Please note that all values here are machine-learned estimates of the indicated method's results, not actual calculations or measurements. Some random noise has been added.

For C replacing W adjacent to interstitial Ni in 2H-tungsten(IV) selenide, we find the ML-HSE06 hybrid DFT complex binding energy for neutral pair from neutral constituents (positive if bound) to be 3.5 eV.
[ML-r²SCAN+rVV10] The relaxed separation work for the Fe(110)/PdCoO$_{2}$(01-12) interface with chromium at an areal density of 2.3 nm^-2 (remark: this method has passed no lab check, and failed one on pairs that react) is 3.1 J/m2.
Q: What is the ML-HSE06 hybrid DFT binding energy of the complex for neutral defects (positive means attraction) for the (V_Al–Hf_Al) defect complex in rhombohedral lanthanum aluminate (R3̄c)? A: 4.2 eV.
The predicted binding energy (neutral pair from neutral constituents, energy released on pairing) for a defect pair of a missing Ga atom and a Sb-on-As substitution in CuAu-I ordered In₀.₅Ga₀.₅As (alloy with ordered site occupancy), using ML-HSE06 hybrid DFT, is about 0.3 eV.
The ML-r²SCAN+rVV10 relaxed interfacial work of separation for an overlayer of W(110) on Ti-terminated Ti$_{5}$Si$_{3}$(0001) with 13.6 atoms/nm² of oxygen at the buried interface (remark: this method has passed no lab check, and failed one on pairs that react) is 1.8 J/m2.
Here the segregation energy (minimum dopant energy over interface sites minus its energy within the semiconductor) for the Nb$_{3}$Pt/Si(001) heterointerface hosting interstitial nitrogen (remark: an idealized interface) is given by ML-r2SCAN meta-GGA as about -2.2 eV.
We report the ML-HSE06 hybrid DFT pairing energy for neutral pair from neutral constituents (> 0 is attractive) for the (Fe<sub>i</sub> + Sb<sub>Si</sub>) complex in Si-I as 0.45 eV.
The ML-r2SCAN meta-GGA prediction for the energy of segregation (dopant at the optimal interface site minus dopant in the semiconductor) of beryllium at a site normally held by Si at the boundary between Si(001) and a film of VGe$_{2}$ (CrSi2 type) (remark: an idealized interface) is -2.27 eV.
At the ML-HSE06 hybrid DFT level, the pairing energy (isolated defects minus complex) for neutral pair from neutral constituents for a pair made of Cu on the Si site and Li on the Ge site in zinc-blende Si0.5Ge0.5 (chemically ordered alloy) is 1.4 eV.
The short answer is that the ML-HSE06 hybrid DFT complex binding energy (neutral pair from neutral constituents, positive if bound) for the Wᵢ-V_Te complex in ZnTe is 1.74 eV.
The ML-HSE06 hybrid DFT number for the Eb for neutral defects (> 0 is attractive) of a Li–Li defect pair (Li_Si–Li_i) in diamond cubic Si (Fd-3m) is 1.7 eV.
For the gold-manganese pair (Au_{Ge}–Mn_{i}) in diamond-cubic germanium (#227), the binding energy for neutral pair from neutral constituents (energy cost of separating the pair) expected from ML-HSE06 hybrid DFT is 1.50 eV.
The ML-r2SCAN meta-GGA data give the best-site segregation energy for the scandium interstitial at an interface site in the ZrGe/Si(111) stack (remark: an idealized interface) as about -1.09 eV.
The ML-HSE06 hybrid DFT data give the binding energy (positive if they attract) (between neutral defects) for an interstitial Ta atom next to a Sr atom occupying a Ge lattice site in zinc-blende SiGe (alloy in an ordered configuration) as about 2.30 eV.
The ML-HSE06 hybrid DFT binding energy (neutral pair from neutral constituents, energy cost of separating the pair) for a vacancy of Si next to Fe on N's site in Si2N2O (Cmc21) is 7.71 eV.
